Calculated results with some random noise added

monoclinic HfO2 (P21/c), Ba on Hf's site next to Nb on Hf's site | approximate HSE06 hybrid DFT (remark: the host may rearrange around Ba_Hf–Nb_Hf(+2); a lower state of Ba_Hf–Nb_Hf(+2) may be missing; the host may rearrange around Ba_Hf(+1); a lower state of Ba_Hf(+1) may be missing) | association energy for Ba_Hf^1+ + Nb_Hf^1+ ⇌ (Ba_Hf-Nb_Hf)^2+ (isolated defects minus complex) -0.2 eV